Approximate values: calculated results with some random noise added.

In this work, the segregation energy (from the interior of Al0.25Ga0.75N) for Zn replacing Al or Ga at the interface of Al0.25Ga0.75N grown on GaN(0001) (2.85×10¹⁴ per cm²) at the approximate DFT-HSE06 level is 0.0 eV.
As for Be in place of Al or Ga at the interface of Al0.25Ga0.75As on GaAs(001) (1.56×10¹⁴ per cm²), the segregation energy (from the interior of GaAs) with approximate DFT-HSE06 comes out at 0.00 eV.
Estimated segregation energy (from the interior of Si0.75Ge0.25) for Cu in an interfacial interstitial site of the Si-on-Si0.75Ge0.25(001) heterostructure (1.66×10¹⁴ per cm²) (remark: the alloy is an ordered stand-in) (approximate DFT-r2SCAN): -0.02 eV.
The entry for Cl as an interstitial at the interface of Si on Si0.75Ge0.25(001) (0.83×10¹⁴ per cm²) (remark: the alloy is an ordered stand-in) records the approximate DFT-r2SCAN segregation energy (from the interior of Si0.75Ge0.25) as about -0.07 eV.
With exchange and correlation described by approximate DFT-HSE06, the segregation energy (from the interior of GaAs) for Be replacing Al or Ga at the interface of Al0.25Ga0.75As grown on GaAs(001) (1.56×10¹⁴ per cm²) is 0.02 eV.
The approximate DFT-r2SCAN functional places the segregation energy (from the interior of Si) for Ga in place of Ge or Si at the interface of Si0.75Ge0.25 on Si(001) (1.69×10¹⁴ per cm²) (remark: the alloy is an ordered stand-in) at -0.17 eV.
The approximate DFT-r2SCAN prediction for the segregation energy (from the interior of In0.5Al0.5As) of Sn in place of Al, Ga or In at the interface of In0.5Al0.5As on In0.5Ga0.5As(001) (0.72×10¹⁴ per cm²) is -0.2 eV.
The approximate DFT-HSE06 result for the segregation energy (from the interior of In0.5Ga0.5As) of P in place of As at the interface of In0.5Al0.5As on In0.5Ga0.5As(001) (1.44×10¹⁴ per cm²) is -0.13 eV.
